# Properties predicted by machine learning for materials that may not exist

ML-r²SCAN+rVV10 with HSE06 band edges predicts that a Rh(001)/corundum-type Ga₂O₃(011̄2) stack has a φBn of 1.62 eV.
ML-r²SCAN+rVV10 with HSE06 band edges predicts that a Fe(110)/zinc blende-type SiC(110) stack has a φBn of 0.49 eV.